Learned estimates of DFT results for materials that may not exist (not calculations):

When ZnSiSe [R-3m, no. 166] is calculated with ML-HSE06 hybrid DFT, the predicted band gap is 1.33 eV.
When AgCuIn₂Te₂Se₂ [P-1, no. 2] is calculated with ML-HSE06 hybrid DFT, the predicted band gap is 0.83 eV.